Estimates, from a fitted model

compound | ML-estimated band gap [eV]
LaGe3N5: 3.1
Na2Sn(AsSe3)2: 1.6
Na2ZrRb6O6: 3.6
In2S2.8O0.2: 2.1
Ca2Mn2CrSeO10: 2.2
CsEuScO3 (Pbam): 2.5
SnGeO4: 4.0
BaLa2Se4: 2.2